Estimated by a model fitted to DFT

| crystal | symmetry | case | functional | migration barrier [eV] |
|---|---|---|---|---|
| SiC | P6_3mc | P_{i} diffusion, 4H, +1 charge state | ML-predicted r2SCAN | 1.47 |